Estimates for ideal, clean interfaces

film of tetragonal Ir$_3$Si(110) on TiO$_2$(112) [I4$_1$/amd] by ML-estimated r2SCAN+rVV10 (remark: this method failed a lab check: work of separation) -> work of separation 2 J/m^2
film of tetragonal Pt$_2$Si(101) on cubic RbI(100) by ML-estimated r2SCAN+rVV10 (remark: this method failed a lab check: work of separation) -> work of separation 0.6 J/m^2
film of tetragonal Nb$_5$Se$_4$(110) on tetragonal YSi$_2$(001) by ML-estimated r2SCAN+rVV10 -> work of separation 1.1 J/m^2
Fm-3m Co(100) on P42/mnm MoO2(001) by ML-estimated r2SCAN+rVV10 -> work of separation 2.4 J/m^2
film of tetragonal Cr$_5$B$_3$(101) on GdFeO3-type SrRuO$_3$(100) by ML-estimated r2SCAN+rVV10 -> work of separation 3.6 J/m^2
film of tetragonal Hf$_5$Te$_4$(110) on hexagonal GaN(11-20) by ML-estimated r2SCAN+rVV10 (remark: this method failed a lab check: work of separation) -> work of separation 1.3 J/m^2
film of monoclinic Co$_2$Al$_9$(001) on tetragonal CdSiAs$_2$(101) by ML-estimated r2SCAN+rVV10 (remark: this method failed a lab check: work of separation) -> work of separation 1.2 J/m^2
film of tetragonal Hf$_3$Ge$_2$(110) on 3C-Ag(110) by ML-estimated r2SCAN+rVV10 -> work of separation 2.7 J/m^2
Ce(111) on LiYF4(112) (scheelite structure) by ML-estimated r2SCAN+rVV10 (remark: this method failed a lab check: a work of adhesion's change between two substrates) -> work of separation 0.8 J/m^2
film of orthorhombic KCuO$_2$(010) on NaCl-type NaI(100) by ML-estimated r2SCAN+rVV10 -> work of separation 0.2 J/m^2
Al(001)/HfGeO$_4$(112) by ML-estimated r2SCAN+rVV10 (remark: this method failed a lab check: a work of adhesion's change between two substrates) -> work of separation 1.9 J/m^2
film of tetragonal MgF$_2$(100) on tetragonal PbTiO$_3$(100) by ML-estimated r2SCAN+rVV10 -> work of separation 0.7 J/m^2